Mn₃In₂ in R-3m, (01-18) surface; ML-r2SCAN meta-GGA; surface energy per unit area: 1.0 J/m^2